Crystal	Space group	Method	Shear modulus [GPa]
ZrInCuTe<sub>3</sub>	Cmcm	ML-r2SCAN+rVV10	20.4